# Approximate values from a learned model (not calculations)

Task: estimate the ML-r2SCAN+rVV10 result for a (2-1-12)-oriented surface of Sr6RhCu (No. 163).
Answer: work function 2.6 eV

Task: estimate the ML-GGA-PBEsol result for the (120) surface of VSi (P2).
Answer: work function 4.5 eV

Q: What does ML-r²SCAN give for a (10-10)-oriented surface of Y3Mg3Ga2Pt10 (No. 189)?
A: The work function is 4.1 eV.

Q: What does ML-r²SCAN give for a (151)-oriented surface of CsNaSn4Ge6 (No. 69)?
A: The work function is 3.7 eV.

Q: What does ML-r²SCAN give for the (20-1) surface of Sc7Fe6Ni14Ag24 (C2/m)?
A: The work function is 4.2 eV.

Q: What does ML-r²SCAN give for a (10-1)-oriented surface of Pt3InCu5 (No. 12)?
A: The work function is 4.7 eV.

Task: estimate the ML-r²SCAN result for a (001)-oriented surface of Lu2FeCoC2 (No. 115).
Answer: work function 2.8 eV

Task: estimate the ML-GGA-PBEsol result for a (101)-oriented surface of Li2AgAl (No. 47).
Answer: work function 3.2 eV